ML-r2SCAN+rVV10 with HSE06 band edges predicts that the GaTe monolayer/CuZn(110) interface (remark: this method failed a lab check) has an n-type SBH of 0.58 eV.
an ML model of a dielectric-dependent hybrid+SOC predicts that NaTaO3/Ba0.5Pb0.5Sn0.25Ti0.75O3 on LaAlO3(001) (remark: this method failed a lab check) has a conduction band offset Ec(Ba0.5Pb0.5Sn0.25Ti0.75O3) − Ec(NaTaO3) of -0.53 eV.